Estimates for ideal, clean interfaces

| Crystal | Theory | Work of separation [J m⁻²] |
|---|---|---|
| Ti5Te4(100) [I4/m]/BaNbO3(100) [Pm-3m] | ML-estimated r2SCAN+rVV10 | 0.51 |